Estimates from a network trained on simulations for real and hypothetical materials:

Formula; Space group; System; Theory; Remark; Result
monoclinic N14H8S4; Cc; -; ML-r2SCAN+rVV10; -; CBM effective mass 9.9 mₑ
LiNbO3; Pnma; -; ML-r2SCAN; -; CBM effective mass 0.71 mₑ
ScCo on BP(110); -; -; ML-r2SCAN; -; interfacial energy per unit area (γ_int) 0.51 J m-2
cubic barium strontium palladium oxide (Ba2SrPd9O12); Pm-3n; -; ML-rev-vdW-DF2; -; estimated bandgap 0.00 eV
monoclinic Y6Al2Si9Bi3Pt6; P2_1/m; -; ML-r2SCAN; -; estimated bandgap 0.00 eV
LiSbAs2; P-1; -; ML-r2SCAN; -; formation energy from the elements -0.26 eV/atom
orthorhombic Hf-Zn compound Hf3Zn5; Cmcm; -; ML-HSE06; -; estimated bandgap 0.00 eV
Dy2ZnS4; Pnma; Hf on Dy's site; ML-r2SCAN with HSE06 band edges; "further charges may be stable; 4f levels left out"; (1+/0) thermodynamic transition level above the valence band edge 2.67 eV